cubic Y₂Sc₂Si₆Ni₃Ru [F-43m, #216] by ML-DFT (r2SCAN) -> cohesive energy 5.42 eV/atom